ML-r2SCAN meta-GGA gives the (114) face of Co3LaSi24 in #123 an electron work function of 4.49 eV.

ML-r2SCAN+rVV10 gives SiSnO3 in #148 (temperature: 300 K) a lattice thermal conductivity κ_pure of isotopically pure material of 28.5 W/(m K).

ML-r2SCAN+rVV10 with HSE06 band edges predicts that the TaSe2–1L-GeS interface (remark: this method failed a lab check) has a Schottky barrier Φ_n of 2.13 eV.

ML-r2SCAN+rVV10 with HSE06 band edges gives I41/a BaWO4(001) on P63/mmc CuAlO2(10-10) a VBO (film − the substrate) of -2.74 eV.